Estimates, from a fitted model

For each compound: ML-estimated Debye temperature [kelvins]; ML-estimated formation enthalpy [eV/atom]; ML-estimated volume per atom [Å³]; ML-estimated thermal conductivity λ [W/m·K]; ML-estimated bulk modulus [GPa]
Y6CoGe2 (yttrium cobalt germanide) = 286 -0.61 25.1 1.60 64
Pr4Co1.9Cu0.1In0.985Ge4 = 276 -0.75 21.9 1.73 80
BiLuOSTe = 187 -1.6 23.0 1.04 60
intermetallic Ce4Co7Pd8 = 248 -0.44 16.09 15.6 130
intermetallic EuNiSn = 207 -0.56 22.4 9.4 60
FeGeCl6 = 189 -1.1 25.2 1.22 15
Co0.5Pt1.5CrF (cobalt platinum chromium fluoride) = 293 -1.0 13.24 10.3 160
EuGdITe3 = 151 -1.4 33.7 1.09 34
GeNi2Zr2 = 400 -0.73 15.82 15.1 160
intermetallic BiCuSn2 = 177 -0.05 24.4 27.0 59
Au2EuSb2 = 156 -0.59 24.5 11.9 66
Zr2Pd3Ge = 270 -0.8 16.89 6.2 150
Na2O3 (sodium oxide) = 402 -1.1 12.95 3.00 36
intermetallic VPt2In = 225 -0.45 15.88 6.7 190
GeSeTi2 = 400 -0.9 16.97 6.7 120
triclinic Na7In3Te8 (sodium indium telluride) (P-1) = 150 -0.8 32.7 0.70 19